# Output of a DFT surrogate for real and hypothetical materials

BeCO3 in P-1 by ML-DFT-r2SCAN => electron Fröhlich coupling constant 3.43